Estimates, from a fitted model

# ML-estimated thermal conductivity [W/(m K)]; ML-estimated heat of formation [eV/atom]; ML-estimated modulus of elasticity [GPa]
Be₂YbSb₂, 5.1, -0.45, 80
KYMo₂O₈, 3.06, -2.54, 67
Zn2SeO, 5.8, -1.27, 90
Sr₀.₁₀₉₆Mg₀.₀₁₉₃Cd₀.₅₄₁Pb₀.₃₃F₂, 0.91, -2.62, 68
Si₃RuAs₄, 7.7, -0.27, 160
Sn₆CoS₃I₈, 0.453, -0.46, 24
KSbTe2, 0.80, -0.56, 33
CaAgH, 52, -0.33, 57
LaEr3Tm4Hf10S32, 1.08, -1.98, 90
Re₆InP₉, 6.1, -0.39, 230
WFeSr₂S₆, 1.07, -1.34, 61
Cd₀.₆₈Sr₀.₃₂F₂, 2.03, -2.99, 74
Cd₀.₉₁Be₀.₀₉Te, 2.02, -0.49, 40
Li₀.₆Sn₂N₁.₉₆Bi₀.₀₄, 4.74, -0.17, 100
LaCuSGe, 10.2, -1.16, 110
ZnAl₂NaBa₂F₁₃, 1.49, -3.74, 75